# Predictions of a model fitted to DFT for known or invented materials

Formula, Space group, System, Method, Remark, Result
NiV₃(TaO₄)₄, "Pm, #6", -, ML-r2SCAN+U, -, largest magnetic moment from the spin density integrated over an atomic sphere 1.70 μ_B
YZrTi2Sb2, C2/m, -, ML-r²SCAN, -, N(EF) 0.415 per eV per atom
CdZnTe₂(100) [zincblende (110)] covered by YN(100), -, -, ML-r2SCAN+rVV10, -, shortest interfacial contact distance 2.11 Å
B₂Au₄AlSn, "Cmm2, #35", -, ML-r²SCAN, -, second-order elastic constant C11 175 GPa
BaAl2, Fd-3m, -, ML-r²SCAN, -, average sound speed v_avg 3.14 km s⁻¹
Re2O5(SeO4)2, Pba2, -, ML-r2SCAN+rVV10, -, average sound speed v_avg 2.11 km s⁻¹
La₁₅SmO₂₄, "C2, #5", 300 K, ML-r²SCAN, -, thermal diffusivity of the lattice 2.76 mm²/s
NiPtN₄, "C2/m, #12", -, ML-r²SCAN, -, N(EF) 0.133 per eV per atom
TmCr₂O₄Br, "P4/mmm, #123", -, ML-r²SCAN, -, electron-polaron mass m_pol 1.82 m0
a-Co₇₅Ta₁₉B₆, -, -, ML-r²SCAN, a learned potential made the glass, mean bond distance 2.560 Å
Ti7Mn2Nb7Ga7GeC7, Cm, -, ML-r²SCAN, -, R at λ = 450 nm 49.1 %
KLiBr₂, "Cmcm, #63", -, ML-r2SCAN+rVV10 shifted to the HSE06 gap, -, threshold energy for direct absorption of 10 per micrometer 6.61 eV
Ba2Ni2O5, Pna21, -, ML-r²SCAN, -, refraction index 2.30
Mn₃RhTi₄, "Cmmm, #65", -, ML-r²SCAN, -, calculated density 6.83 g cm⁻³
Y₈SiGeC₄, "I4̄2m, #121", -, ML-r²SCAN, -, lattice vibrational free energy at 50 K 42.9 meV/atom
Rb₄FeNiSb₈Au₂, "C2/m, #12", -, ML-HSE06, -, estimated minimum direct band gap 0.70 eV